Surrogate-model predictions

Q: What does ML-estimated r2SCAN+rVV10 give for the cubic PtSn2 (111)/cubic VN (100) interface?
A: The work of separation is 0.91 J/m².

Task: estimate the ML-estimated r2SCAN+rVV10 result for the cubic LaS (100)/tetragonal Ag2BaGeS4 (110) interface (remark: this method failed a lab check: work of separation).
Answer: work of separation 1 J/m²

Task: estimate the ML-estimated r2SCAN+rVV10 result for the tetragonal FePd (001)/hexagonal Si3N4 (10-10) interface (remark: this method failed a lab check: work of separation).
Answer: work of separation 3.8 J/m²

Task: estimate the ML-estimated r2SCAN+rVV10 result for the monoclinic Pd5B2 (100)/rhombohedral La4Ti3O12 (0001) interface (remark: this method failed a lab check: work of separation).
Answer: work of separation 1.53 J/m²

Task: estimate the ML-estimated r2SCAN+rVV10 result for Fm-3m YP(100) on Pm-3m LaZn(100).
Answer: work of separation 1.37 J/m²

Q: What does ML-estimated r2SCAN+rVV10 give for P213 RhSi(110) on Fd-3m ScNi2(110)?
A: The work of separation is 4.63 J/m².

Q: What does ML-estimated r2SCAN+rVV10 give for the TiN (001)/corundum-type Ga2O3 (11−20) interface (remark: this method failed a lab check: a work of adhesion's change between two substrates)?
A: The work of separation is 1.61 J/m².

Task: estimate the ML-estimated r2SCAN+rVV10 result for the W (100) [Pm-3n]/cubic YN (100) interface (remark: this method failed a lab check: work of separation).
Answer: work of separation 3.47 J/m²